Estimates, from a fitted model

Table. ML-estimated band gap [electron volts].
Cd0.95Zn0.05Cr2O4, 2.65
B(CuS)3, 2.14
Ca2CuS2F2, 1.76
Eu0.03Lu0.97PO4, 8.65
SrAl2Se2S2 (C2, monoclinic), 4.34
DyFeO2.85Bi0.15, 1.66
Ga3SbS6, 2.54
Ca5YO6, 6.07
Ni0.1Mg0.9O, 4.99
Gd3.06Al0.94S6, 2.88
CsCa4B3As2S6, 2.29
Se0.3Te0.7O2, 3.57
mercury(II) phosphide (Hg3P2), 0.66
Sr2ZnO3 (Immm, orthorhombic), 4.03
Ga4P3N, 1.86
TlTaTe3, 0.06
Fe2O2.91F0.09, 2.20
VCe(SeO4)2, 2.57
LuCl0.95I0.05O, 5.98
La3MgAlO7 (P63, hexagonal), 5.65
Fe0.13Ga0.87P (F-43m, cubic), 1.49
Ba3Er2(AsS4)4, 2.47
B4Ge3S6O6, 3.98
NbSnFeO6, 2.24